These calculated values have been blurred a little, so none is exact

{"formula": "quartz (SiO2)", "sg": "P3221", "case": "complex of the Sn_Si substitutional defect and the K_i defect at nearest-neighbour separation", "xc": "approximate HSE06", "remark": "the host may rearrange around Sn_Si–K_i(-1)", "transition level above valence band (+1/-1) [eV]": 4.16}